Estimates, from a fitted model

# ML-estimated band gap [eV]; ML-estimated atomic volume [Å³ per atom]; ML-estimated characteristic Debye temperature [K]; ML-estimated bulk modulus [GPa]
AgGaGe0.97Sn0.03Se4 [I-42d]: 1.94 25 206 37.2
ordered Cs1.5Na0.5MoS4: 2.25 31 159 14.9
F4Ti0.99Si0.01: 5.89 13.6 352 20.9
FeSi(OCs)6: 2.40 24 172 30.4
SnZr0.8Ti0.2Se3 [Pnma]: 0.86 26 198 31.9
Rb2MnTe1.9Se0.1: 2.52 39 137 17.9
As1.84Fe0.16O3: 2.60 15.3 283 31.7
As4Ir: 0.44 18.7 359 144
Ba3Pb1.57In1.43Se8 [Pnma]: 1.84 30 183 39.6
Ca2LaTaO6: 4.66 13.8 436 136
CsMgCO3H0.75F0.25: 5.98 14.5 323 41.8
Cu2WO5: 2.34 12.7 328 79
YZr9N13: 1.72 11.9 593 211
NbSnNO2: 1.47 14.3 363 81
CsK2P: 1.14 35 169 17.7
BeSnN2: 2.64 10.8 615 174
PbHSe3 [P21/c]: 1.38 23 148 24.3
Li2Be0.5Zn0.5Se2: 3.57 18.6 319 44.7
Ba3InS4F: 3.34 26 237 47.3
GdLiSnSe4: 1.57 26 199 38.6
Mg0.92Cd0.08GeP2: 2.09 22 394 72
K6Ta1.91Nb2.09S22: 1.94 25 206 19.6
Ge0.3Sn0.7Bi4Te7: 0.19 33 151 35.3
TlEr0.75Sb0.25ZnSe3: 1.55 26 180 34.8
Sr3F3Bi0.85Er0.15S3: 1.92 21 283 58
Rb2SiH12Cl2O12: 6.68 11.4 299 22.1
Nd4Te3O4: 1.61 22 248 76
ScAg0.95P2Cu0.05S6: 1.99 22 238 31.2
Cu7SiTe5Br: 1.33 22 205 55
CsRhS2O8: 2.60 14.7 312 33.7
BaTb2FeO5: 1.94 14.0 367 129
Mg2SiSe3.85Te0.15: 2.78 24 265 48.9